Estimates, from a fitted model

For each compound: ML-estimated band gap [eV]; ML-estimated formation enthalpy [eV per atom]; ML-estimated Debye characteristic temperature [K]; ML-estimated elastic modulus E [GPa]
Cd4As2Cl0.7Br2.3: 1.92, -0.64, 164, 35.7
Cr0.05W0.95Se2: 1.49, -0.62, 228, 86
LaSn2PS8: 2.69, -0.87, 221, 39.1
Rb1.9Na0.1Mo3Se3O16: 3.12, -1.63, 277, 53
BaSiS6Bi2: 1.93, -0.94, 211, 49.6
NaInGeTe4: 1.19, -0.43, 138, 21.6
LaBa2.75Sr0.25Nb3O12: 4.03, -3.27, 385, 149
Rb2NaYBr6: 5.26, -2.12, 153, 21.0
Li3Ga0.5Fe0.5O3: 3.33, -2.11, 630, 129
NaIn2S3: 2.40, -0.92, 245, 55
Cs2NaAuCl6: 1.98, -1.51, 149, 21.1
Rb3Ag4AsSe2S3: 1.76, -0.65, 173, 34.1
Li2GeSeO6: 4.89, -1.67, 524, 131
Ba8MgAg4S11: 2.61, -1.78, 230, 61
Tm1.8Sm0.2O3: 5.45, -3.92, 393, 182
TmWO4Br: 3.32, -2.70, 253, 73
Sb2S2IBr: 1.96, -0.40, 154, 27.8
GaAg(MoO4)2: 2.96, -1.78, 310, 69
CdGe3Br8: 3.22, -0.72, 142, 21.7
Cu0.95Sr0.05Bi2O4: 1.62, -1.22, 248, 70
Ce3GaNiSn2Se9: 0.89, -1.30, 215, 65
BaSc4As4S: 0.73, -1.60, 336, 113
Sn0.93Zn0.07S2: 2.14, -0.52, 234, 51
La2TiZnS6: 0.95, -1.86, 307, 83
Nb6VSb2.55As0.45O25: 3.20, -2.38, 445, 146
CaCo2Se4: 0.46, -0.78, 259, 69
SrBe2P2: 1.65, -0.85, 501, 129
CoLiO4Ta (Pnma): 3.13, -2.47, 460, 167
Cu0.4Zn0.6Fe2O4: 1.82, -1.63, 511, 164
PbIn6S0.25Te9.75 (P3221): 0.94, -0.42, 147, 31.3
Y(CuS)3: 1.67, -1.05, 306, 89
TlBiTe0.08P1.92S6: 1.74, -0.39, 194, 34.6